Machine-learning estimates, not calculations

{"compound": "Pm-3m HoHg(110) on F-43m YPtSb(110)", "method": "ML-r2SCAN+rVV10", "remark": "this method failed a lab check: work of separation", "work of separation [J/m2]": 2.11}
{"compound": "Pm-3m Ba3SnO(100) on Fm-3m Ca(100)", "method": "ML-r2SCAN+rVV10", "work of separation [J/m2]": 1.24}
{"compound": "Cu3Ge (100) [Pmmn] deposited on LuMg (110) [Pm-3m]", "method": "ML-r2SCAN+rVV10", "work of separation [J/m2]": 2.81}
{"compound": "YSi2 (103) [I41/amd] deposited on RuGa2 (001) [Fddd]", "method": "ML-r2SCAN+rVV10", "remark": "this method failed a lab check: work of separation", "work of separation [J/m2]": 2.33}
{"compound": "V3Sn (100) [Pm-3n] deposited on IrF3 (10-11) [R-3c]", "method": "ML-r2SCAN+rVV10", "remark": "this method failed a lab check: work of separation", "work of separation [J/m2]": 4.24}
{"compound": "W (110) [Pm-3n] deposited on InGaAs2 (112) [P-4m2] [zincblende (110)]", "method": "ML-r2SCAN+rVV10", "remark": "this method failed a lab check: work of separation", "work of separation [J/m2]": 2.88}
{"compound": "Hf5Al3N (10-10) [P63/mcm] deposited on BiInO3 (100) [Pna21]", "method": "ML-r2SCAN+rVV10", "remark": "this method failed a lab check: work of separation", "work of separation [J/m2]": 3.28}
{"compound": "Co (10-10) [P63/mmc] deposited on BAs (110) [F-43m]", "method": "ML-r2SCAN+rVV10", "remark": "this method failed a lab check: work of separation", "work of separation [J/m2]": 2.63}